Rough figures, taken from calculations and perturbed at random

Cu2O [Pn-3m], migration of interstitial manganese, cuprite, charge +1, unpaired electrons: 4 by approximate r2SCAN (remark: In r2SCAN a form with the displaced host atom further from the guest, or the host further rearranged, lies up to 0.3 eV below the lowest compact form) -> migration barrier (in all three dimensions) 0.65 eV
MgO [Fm-3m], one B atom in place of a host Mg atom next to Ti at a site normally held by Mg by approximate HSE06 (remark: B_Mg–Ti_Mg can rearrange into a lower defect) -> +1/0 level relative to the VBM 6.05 eV
beta-Si3N4, Ge on Si's site next to interstitial O by approximate HSE06 (remark: the host may rearrange around Ge_Si–O_i(-2); the host may rearrange around O_i(-2)) -> binding energy (Fermi level at mid-gap) 0.1 eV
wurtzite AlN [P63mc], complex of lithium in place of one aluminum atom and substitutional scandium on the aluminum sublattice by approximate HSE06 -> transition level above valence band (0/-1) 1.36 eV
bixbyite Y2O3, 1NN complex of Si on the Y sublattice with Si substituting for Y by approximate HSE06 (remark: the host may rearrange around Si_Y–Si_Y(0)) -> E_B (neutral) 1.92 eV
monoclinic HfO2, one Y atom in place of a host Hf atom next to Ta on the Hf sublattice by approximate HSE06 -> energy gain upon Ta_Hf(0) + Y_Hf(-1) → Ta_Hf–Y_Hf(-1) 0.2 eV
baddeleyite (ZrO2), C_O-Y_Zr complex by approximate HSE06 (remark: the host may rearrange around C_O(+4)) -> energy lowering upon pairing, C_O(+4) + Y_Zr(-1) → C_O–Y_Zr(+3) 1.2 eV
quartz (SiO2) [P3221], Ge_Si-Mg_Si complex by approximate HSE06 -> energy gain upon Ge_Si(0) + Mg_Si(-2) → Ge_Si–Mg_Si(-2) 0.05 eV
zinc-blende GaSb, complex of a single Zn atom replacing Ga and a single Sb vacancy at nearest-neighbour separation by approximate HSE06 (remark: v_Sb can rearrange into a lower defect) -> binding energy (positive if they attract) (Zn_Ga(-1) + v_Sb(+1) → Zn_Ga–v_Sb(0)) 0.86 eV
LaAlO3 [R-3c], Hf in interstitial configuration carrying total charge +4, rhombohedral by approximate HSE06 (remark: In r2SCAN a form with the displaced host atom further from the guest, or the host further rearranged, lies up to 0.5 eV below the lowest compact form) -> kinetic barrier to long-range diffusion (in all three dimensions) 3.15 eV
zinc-blende InP, Ga on P's site by approximate HSE06 (remark: Ga_P(+1) can rearrange into a lower defect) -> E(+1/0) − E_VBM 0.4 eV
beta-Ga2O3 [C2/m], hafnium in place of one gallium atom next to sulfur substituting for oxygen by approximate HSE06 -> binding energy of the complex formed via Hf_Ga(+1) + S_O(0) → Hf_Ga–S_O(+1) -0.56 eV